Machine-learning estimates, not calculations

1. ZnO, 0 state of Ti(i), wurtzite: ML-r2SCAN migration barrier 1.13 eV
2. zinc-blende AlAs, 0 state of the Co interstitial: ML-predicted HSE06 migration barrier 0.42 eV
3. SiC (P63mc), +1 state of interstitial Bi, 4H: ML-r2SCAN diffusion barrier 2.43 eV
4. zinc-blende GaSb (F-43m), Ge on Ga's site next to Y on Ga's site: ML-predicted HSE06 fixed-charge binding energy (q = +1) 0.04 eV
5. quartz-type GeO2, Hf_Ge-Fe_i complex: ML-predicted HSE06 binding energy (positive if they attract) (Hf_Ge(0) + Fe_i(+1) → Hf_Ge–Fe_i(+1)) 0.22 eV
6. HfZrO4 (Pc), Na on Zr's site next to Sr on Zr's site, an ordered alloy: ML-predicted HSE06 (remark: shallow levels aren't counted) (-3/-5) level measured from the valence band maximum 2.15 eV
7. crystalline InGaZnO4, with Ga and Zn ordered in rows, Li in place of one In atom next to Na in place of one Zn atom: estimated HSE06 (remark: shallow levels aren't counted) thermodynamic +1/0 level above the valence band 0.36 eV
8. ZrO2 (P21/c), Cu migration by the interstitial mechanism, monoclinic, charge 0: estimated r2SCAN energy barrier for diffusion (excluding formation) 1.81 eV
9. bulk 2H-MoS2, beryllium atom occupying a molybdenum site paired with substitutional fluorine on the sulfur sublattice: surrogate HSE06 association energy for Be_Mo(-1) + F_S(+1) → Be_Mo–F_S(0) 1.58 eV
10. zinc-blende InP (F-43m), interstitial H beside substitutional W on the In sublattice: ML-predicted HSE06 binding energy (positive if they attract) (between neutral defects) 1.1 eV
11. θ-Al2O3, Ag_Al bound to a nearest-neighbour Al vacancy carrying total charge -5: ML-r2SCAN diffusion barrier 2.19 eV
12. zinc-blende GaAs, nearest-neighbor pair of Sn on the Ga site and a Cl atom occupying an As site: surrogate HSE06 pair binding energy at total charge +2 -0.12 eV
13. zinc-blende ZnTe, F interstitial immediately neighbouring one Ni atom in place of a host Zn atom: ML-HSE06 binding energy of the complex formed via Ni_Zn(-2) + F_i(-1) → Ni_Zn–F_i(-3) -0.56 eV
14. monoclinic HfO2, W_Hf-Fe_i pair: estimated HSE06 (remark: shallow levels aren't counted) thermodynamic charge transition level (+1/0) from the valence band 3.65 eV
15. 2H-WS2 (P63/mmc), nearest-neighbor pair of a W vacancy and Lu replacing a W atom: estimated HSE06 neutral complex dissociation energy 1.25 eV
16. β-Ga2O3, first-neighbour pair formed by one F atom in an interstitial position and Re occupying one Ga site: ML-estimated HSE06 pair binding energy at total charge +1 1.04 eV
17. sinoite (Si2N2O), Al_Si-Y_Si pair: ML-HSE06 energy gain upon Al_Si(-1) + Y_Si(-1) → Al_Si–Y_Si(-2) -0.77 eV
18. quartz (SiO2) (P3221), first-neighbour pair formed by Ca at a site normally held by Si and a single Al atom replacing Si: ML-HSE06 (remark: shallow levels aren't counted) -1/-2 thermodynamic level (from VBM) 3.52 eV
19. diamond (C), vacancy left by a missing C atom directly beside In substituting for C: ML-predicted HSE06 (remark: shallow levels aren't counted) 0/-1 ionization level above the VBM 1.72 eV
20. wurtzite AlN, Sr on Al's site next to a vacancy of N: ML-estimated HSE06 binding energy of the neutral pair 5.21 eV
21. rhombohedral LaAlO3, Ge substituting for Al with Li at an interstitial site as its nearest neighbour: surrogate HSE06 association energy for Ge_Al(+1) + Li_i(+1) → Ge_Al–Li_i(+2) -0.08 eV
22. InGaAs2 (P-4m2), Sr migration by the interstitial mechanism, ordered zinc-blende, charge +2: ML-r2SCAN migration barrier 1.22 eV
23. hexagonal GaN, Mg on Ga's site next to Y on Ga's site: estimated HSE06 charge-neutral pair binding energy 0.08 eV
24. bulk 2H-WSe2, interstitial Cu atoms in charge state 0: ML-predicted HSE06 migration barrier 0.57 eV